{"formula": "CdPbNa2O4", "sg": "#82", "xc": "ML-r2SCAN", "predicted SOC-corrected minimum direct gap [eV]": 1.1}
{"formula": "Sr5Al2As6", "sg": "Pbam", "xc": "ML-HSE06", "predicted SOC-corrected minimum direct gap [eV]": 0.8}
{"formula": "C14F14InN3", "sg": "#2", "xc": "ML-HSE06", "predicted SOC-corrected minimum direct gap [eV]": 3.3}
{"formula": "Cs6Rb2Sr3Tl2Br20", "sg": "P-1", "xc": "ML-HSE06", "predicted SOC-corrected minimum direct gap [eV]": 2.5}
{"formula": "LaSrSe2F", "sg": "#129", "xc": "ML-HSE06", "predicted SOC-corrected minimum direct gap [eV]": 1.0}
{"formula": "NaUO6As", "sg": "#2", "xc": "ML-HSE06", "predicted SOC-corrected minimum direct gap [eV]": 4.1}
{"formula": "KBBr4", "sg": "#14", "xc": "ML-HSE06", "predicted SOC-corrected minimum direct gap [eV]": 5.8}
{"formula": "ZnMg2Si2O7", "sg": "#113", "xc": "ML-GW (G0W0 from r2SCAN)", "predicted SOC-corrected minimum direct gap [eV]": 7.6}